These calculated values have been blurred a little, so none is exact

[approximate HSE06] ferroelectric orthorhombic HfO2, N_O substitution: transition level above valence band (0/-1) = 1.65 eV